compound & space group & functional & reflectivity (650 nm) [%] \\
\hline
LiPd$_{6}$In$_{2}$B & #225 & ML-r2SCAN & 59.8 \\